Estimates for ideal, clean interfaces

Q: What does ML-estimated r2SCAN+rVV10 give for V<sub>8</sub>N (110) [P4<sub>2</sub>/mnm]/SrZrO<sub>3</sub> (100) [Pm-3m] (remark: this method failed a lab check: work of separation)?
A: The work of separation is 2.5 J/m².